Surrogate-model predictions

compound	theory	remark	work of separation [J/m²]
P63/mmc Cr2AlC(0001) on Fm-3m Au(110)	ML-predicted r2SCAN+rVV10	-	3.38
fluorite ThO$_2$(110)/orthorhombic Sn$_2$S$_3$(101) junction	ML-predicted r2SCAN+rVV10	-	0.53
TiSi$_2$(021) (Cmcm)/trigonal CaZn$_2$P$_2$(0001) junction	ML-predicted r2SCAN+rVV10	this method failed a lab check: work of separation	1.14
cubic ScAl$_3$(100)/tetragonal ZnF$_2$(100) junction	ML-predicted r2SCAN+rVV10	this method failed a lab check: work of separation	1.79
TiSi$_2$(010) (Cmcm)/antifluorite Ir$_2$P(110) junction	ML-predicted r2SCAN+rVV10	-	3.85
cubic CoAl(110)/monoclinic Zn$_3$Mo$_2$O$_9$(001) junction	ML-predicted r2SCAN+rVV10	this method failed a lab check: work of separation	1.31
Zr(0001) in contact with LaInO$_3$(100)	ML-predicted r2SCAN+rVV10	this method failed a lab check: a work of adhesion's change between two substrates	3.48
cubic LaZn(110)/tetragonal AlInAs$_2$(100) [zincblende (110)] junction	ML-predicted r2SCAN+rVV10	this method failed a lab check: work of separation	1.75
Fm-3m TaN(100) on R-3m NaTlO2(10-14)	ML-predicted r2SCAN+rVV10	this method failed a lab check: work of separation	2.88
monoclinic Ir$_4$Si$_5$(001)/trigonal Ti$_2$O(01-11) junction	ML-predicted r2SCAN+rVV10	-	3.48
fluorite-type PrH$_2$(111)/trigonal CuScS$_2$(11-20) junction	ML-predicted r2SCAN+rVV10	this method failed a lab check: work of separation	1.21
tetragonal TaMoN(001)/stannite Cu$_2$CdGeTe$_4$(001) junction	ML-predicted r2SCAN+rVV10	this method failed a lab check: work of separation	1.13